# Approximate values from a learned model for possibly hypothetical materials

Formula & Symmetry & Theory & m$_{h}$ [m0] \\
\hline
KHoZnS3 & Cmcm & ML-DFT (r2SCAN) & 0.92 \\
Rb$_{3}$Zn$_{2}$H$_{4}$F$_{3}$ & Immm & ML-DFT (r2SCAN) & 1.29 \\
PbSn$_{2}$GeTe$_{4}$ & Cm & ML-r²SCAN+rVV10 & 0.133 \\
GdRhBr$_{6}$ & C2 & ML-r²SCAN+rVV10 & 2.40 \\
SrFe$_{13}$P$_{3}$O$_{24}$ & P$\bar{1}$ & ML-r²SCAN+U & 24.7 \\
Li$_{2}$TeMo$_{2}$O$_{10}$ & P$\bar{1}$ & ML-DFT (r2SCAN) & 5.8 \\
KBiTe$_{2}$ & R$\bar{3}$m & ML-r²SCAN+rVV10 & 1.22 \\
Sr$_{3}$PoSe$_{2}$ & P$\bar{3}$m1 & ML-r²SCAN+rVV10 & 0.66 \\
HgZn3Te4 & P3m1 & ML-r²SCAN+rVV10 & 0.54 \\
C12H26B6O8 & P-1 & ML-r²SCAN+rVV10 & 8.9 \\
MgMn4Si8O22 & P1 & ML-r²SCAN+U & 14.2 \\
MgHg$_{2}$Se$_{3}$ & Cmc2$_{1}$ & ML-r²SCAN+rVV10 & 0.99 \\